Estimates, from a fitted model

Each compound, then its ML-estimated band-gap energy [electron volts]
NiAg7P4ClO14 | 3.1
Cd3ErP3 | 1.1
HgRb2Se2 | 2.6
HBr3O8 | 4.2
Na1.9K0.1BaSiS4 | 4.2
TlAg1.9Cu0.1SbS4 | 1.5
Cd0.8Mg0.2Te [F-43m] | 1.8
SnInSbS | 0.50
AsFeSe3 | 0.78
Al0.14Ga0.86Sb [F-43m] | 0.9
Rb2Te3Si | 1.8
PdNa2S2O8 [No. 2] | 2.4
ZnRb2Si2Se6 | 2.9
SnH3CI3 [No. 62] | 2.2
Cs3Ga3Si7S20 | 3.8
LiGdMo2O8 | 3.9